Learned estimates of DFT results for real and hypothetical materials (not simulated directly).

ML-HSE06+SOC run on Ge0.5Si0.5–Ge0.28125Si0.71875 heterointerface on Si(001) (remark: this method failed a lab check) finished: hole barrier from Si0.5Ge0.5 into Si0.71875Ge0.28125 = 0.23 eV
ML-r2SCAN+rVV10 run on CaH2 (calcium hydride) (Pnma, no. 62) finished: rigidity modulus = 36.9 GPa